Rough figures, taken from calculations and perturbed at random

{"formula": "monoclinic HfO2", "case": "Ba substituting for Hf and F substituting for O side by side", "xc": "approximate HSE06", "remark": "the host may rearrange around Ba_Hf–F_O(+1); the host may rearrange around Ba_Hf(0)", "fixed-charge binding energy for Ba_Hf(0) + F_O(+1) → Ba_Hf–F_O(+1) [eV]": 0.83}
{"formula": "Si-I", "case": "P on Si's site next to Sb on Si's site", "xc": "approximate HSE06", "energy of the +1/0 transition above the valence band top [eV]": 1.31}
{"formula": "α-Al2O3", "case": "Li on Al's site", "xc": "approximate HSE06", "remark": "the host may rearrange around Li_Al(+2); the host may rearrange around Li_Al(+1)", "+2/+1 level relative to the VBM [eV]": 0.1}
{"formula": "wurtzite GaN", "case": "P_N substitutional defect and H at an interstitial site on neighbouring sites", "xc": "approximate HSE06", "binding energy of the neutral pair [eV]": -0.2}